Neural-network predictions (not first-principles results):

A (113)-oriented surface of ordered Ca$_{3}$Al$_{7.5}$Ga$_{1.5}$Ag$_{4}$ (P-4m2) was studied in an ML model of the study of adsorption in HSE06+D4 (starting from r2SCAN's structures), where its HSE06-D4 adsorption energy of OH equals -1.8 eV.
Within an ML model of the study of adsorption in HSE06 (starting from r2SCAN+rVV10's structures), a (100)-oriented surface of Ni$_{4}$As$_{3}$Se$_{5}$ (I2$_{1}$3) is found to have an energy of sulfur adsorption with the Heyd–Scuseria–Ernzerhof (HSE06) functional of 0.3 eV.
Within an ML model of the study of adsorption in HSE06 (starting from r2SCAN's structures), the (100) surface of CuPd2Al (Fm-3m) is found to have an energy of hydrogen adsorption with the Heyd–Scuseria–Ernzerhof (HSE06) functional of -0.4 eV.
Within ML-RPBE, the (20-1) surface of Ni3CoTe8 (C2/m) is found to have a DFT (RPBE) adsorption energy for H* of 0.4 eV.
A (151)-oriented surface of FeCoCu$_{3}$ (Cmcm) was studied in an ML model of the study of adsorption in HSE06+D4 (starting from r2SCAN's structures), where its sulfur adsorption energy E$_{ads}$ at the HSE06-D4 level equals -2.0 eV.
A (11-20)-oriented surface of Ti$_{4}$AlGe (P-6m2) was studied in an ML model of the study of adsorption in HSE06+D4 (starting from r2SCAN's structures), where its nitrogen adsorption energy E$_{ads}$ at the HSE06-D4 level equals -3.3 eV.
Within an ML model of the study of adsorption in HSE06+D4 (starting from r2SCAN's structures), a (101)-oriented surface of Mn$_{11}$Si$_{10}$Ge$_{3}$ (Pbcm) is found to have an oxygen adsorption energy E$_{ads}$ at the HSE06-D4 level of -0.9 eV.
Within ML-r²SCAN, the (105) surface of Y5Rh6In (Immm) is found to have a H$_{2}$O adsorption energy (r2SCAN) of -0.9 eV.
The (001) surface of FeRu6Al3 (P21/m) was studied in ML-r²SCAN, where its nitrogen adsorption energy calculated with the r²SCAN functional equals -1.0 eV.
A (201)-oriented surface of PrCu2S2 (P4/nmm) was studied in ML-RPBE, where its ΔE_CO* (RPBE) equals -0.6 eV.
Within an ML model of the study of adsorption in HSE06+D4 (starting from r2SCAN's structures), a (10-14)-oriented surface of ZrSnO$_{4}$ (R-3c) is found to have a HSE06-D4 adsorption energy of H$_{2}$O of -1.3 eV.
A (131)-oriented surface of TiV$_{8}$Cr$_{2}$C$_{3}$ (C2/m) was studied in ML-r²SCAN, where its NH$_{3}$ adsorption energy (r2SCAN) equals -1.4 eV.
Within ML-RPBE, a (112)-oriented surface of WReSi$_{4}$ (Cmmm) is found to have a ΔE_COOH* (RPBE) of -1.0 eV.
A (11-24)-oriented surface of CsC$_{8}$ (P6/mmm) was studied in ML-RPBE, where its DFT (RPBE) adsorption energy for C* equals 3.6 eV.
Within ML-RPBE, the (11-21) surface of TiNiB4 (P6/mmm) is found to have a DFT (RPBE) adsorption energy for H* of -0.6 eV.
Within ML-RPBE, the (130) surface of Sc3NbN (Cmcm) is found to have a DFT (RPBE) adsorption energy for H* of -1.1 eV.
Within ML-RPBE, a (021)-oriented surface of Mg$_{5}$ScCr$_{3}$Se$_{3}$O$_{8}$ (Pmmn) is found to have a ΔE_CO* (RPBE) of -0.8 eV.
Within ML-r²SCAN, a (131)-oriented surface of V$_{5}$Mo$_{5}$C$_{12}$ (Cmmm) is found to have a nitrogen adsorption energy calculated with the r²SCAN functional of -0.7 eV.
Within ML-RPBE, a (10-10)-oriented surface of Hf$_{9}$V$_{4}$S (P6$_{3}$/mmc) is found to have a DFT (RPBE) adsorption energy for H* of -1.0 eV.
The (110) surface of CaMgPt5 (I-4m2) was studied in ML-r²SCAN, where its nitrogen adsorption energy calculated with the r²SCAN functional equals 0.1 eV.
A (210)-oriented surface of AgCuBeSiTe$_{4}$ (I-4) was studied in an ML model of the study of adsorption in HSE06 (starting from r2SCAN's structures), where its energy of oxygen adsorption with the Heyd–Scuseria–Ernzerhof (HSE06) functional equals 0.0 eV.
A (001)-oriented surface of CaLa$_{2}$Ir$_{2}$ (I4/mmm) was studied in ML-BEEF-vdW, on RPBE's structures, where its adsorption energy ΔE_H calculated with the BEEF-vdW functional equals -0.6 eV.
A (301)-oriented surface of Ta$_{5}$Mg$_{4}$ (I4/mmm) was studied in ML-RPBE, where its DFT (RPBE) adsorption energy for H* equals -0.7 eV.
Within ML-RPBE, the (100) surface of Ca4Pd4P3 (C2/c) is found to have a DFT (RPBE) adsorption energy for S* of -2.0 eV.
Within ML-RPBE, a (100)-oriented surface of Ga$_{6}$B (Pm-3m) is found to have a DFT (RPBE) adsorption energy for C* of 3.3 eV.
Within an ML model of the study of adsorption in HSE06+D4 (starting from r2SCAN's structures), the (114) surface of Al5SiAs4 (I-4) is found to have a hydrogen adsorption energy E$_{ads}$ at the HSE06-D4 level of -0.6 eV.
Within ML-r²SCAN, a (0001)-oriented surface of Ta$_{2}$ZnCo$_{9}$ (R-3m) is found to have a fluorine adsorption energy calculated with the r²SCAN functional of -1.1 eV.
A (102)-oriented surface of Ge$_{3}$Au (I-42d) was studied in ML-r²SCAN, where its oxygen adsorption energy calculated with the r²SCAN functional equals 0.0 eV.
Within ML-RPBE, a (001)-oriented surface of YbCoGaGe (Pnma) is found to have a DFT (RPBE) adsorption energy for N* of -0.2 eV.
A (010)-oriented surface of ScNi$_{4}$Sb$_{3}$ (Pmma) was studied in ML-RPBE, where its ΔE_CO* (RPBE) equals -1.5 eV.
Within ML-RPBE, a (010)-oriented surface of Mo$_{3}$GaP$_{5}$ (Fmm2) is found to have a DFT (RPBE) adsorption energy for O* of -0.2 eV.
Within an ML model of the study of adsorption in HSE06+D4 (starting from r2SCAN's structures), the (114) surface of Al3CrCo5 (I4/mmm) is found to have a nitrogen adsorption energy E$_{ads}$ at the HSE06-D4 level of -1.4 eV.